At the ML-HSE06 hybrid DFT level, Mg on the Hf site in hafnium(IV) oxide (P21/c, no. 14) (remark: further charges may be stable) shows a (0/+1) charge transition level above the VBM of 0.71 eV.
According to ML-HSE06 hybrid DFT, Sb on Se's site in Ag2Al4Se13 (P21/c) (remark: further charges may be stable) has a (0/+1) charge transition level above the VBM of 0.42 eV.